| Crystal | Functional | Remark | Conduction band offset ΔE_c (positive if lower in the first layer) [eV] |
|---|---|---|---|
| LaGa0.25Sc0.75O3/SrZr0.75Hf0.25O3 on SrHf0.5Ti0.5O3(001) | an ML model of a dielectric-dependent hybrid with spin–orbit coupling | this method failed a lab check | -0.94 |
| NaTa0.75Nb0.25O3/KNb0.75Sb0.25O3 on NdGaO3(001) | an ML model of a dielectric-dependent hybrid with spin–orbit coupling | this method failed a lab check | -0.78 |
| junction between KSb0.25Nb0.75O3 and PbTi0.5Sn0.5O3, strained to Ba0.5Pb0.5TiO3 (001) | an ML model of a dielectric-dependent hybrid with spin–orbit coupling | this method failed a lab check | 0.98 |
| junction between β-In0.5Al1.5O3 and β-Al0.25In0.25Ga1.5O3, strained to β-Ga2O3 (010) | an ML model of a dielectric-dependent hybrid with spin–orbit coupling | this method failed a lab check | -0.82 |
| junction between β-Ga1.75In0.25O3 and β-Ga0.75Al1.25O3, strained to β-Al0.5In0.25Ga1.25O3 (001) | an ML model of a dielectric-dependent hybrid with spin–orbit coupling | this method failed a lab check | 1.21 |
| junction between Pb0.5Ca0.5TiO3 and Y0.5Bi0.5Al0.25Sc0.75O3, strained to KTa0.5Nb0.5O3 (001) | an ML model of a dielectric-dependent hybrid with spin–orbit coupling | this method failed a lab check | 1.49 |
| junction between β-Ga0.75Al1.25O3 and β-Al1.25In0.25Ga0.5O3, strained to β-Al0.75In0.25GaO3 (010) | an ML model of a dielectric-dependent hybrid with spin–orbit coupling | this method failed a lab check | -0.56 |
| PbTiO3/Ba0.5Pb0.5Zr0.75Ge0.25O3 on KTaO3(001) | an ML model of a dielectric-dependent hybrid with spin–orbit coupling | this method failed a lab check | 1.55 |
| junction between NaTaO3 and CaHfO3, strained to La0.5Y0.5ScO3 (001) | an ML model of a dielectric-dependent hybrid with spin–orbit coupling | this method failed a lab check | 2.31 |
| junction between β-Ga2O3 and β-Ga0.75Al1.25O3, strained to β-Al0.25Ga1.75O3 (001) | an ML model of a dielectric-dependent hybrid with spin–orbit coupling | this method failed a lab check | 1.12 |
| junction between NaSbO3 and Pb0.5Ba0.5TiO3, strained to SrTiO3 (001) | an ML model of a dielectric-dependent hybrid with spin–orbit coupling | this method failed a lab check | 0.98 |
| Sr0.5Pb0.5ZrO3/Ba0.5Ca0.5TiO3 on Ca0.5Pb0.5SnO3(001) | an ML model of a dielectric-dependent hybrid with spin–orbit coupling | this method failed a lab check | -1.54 |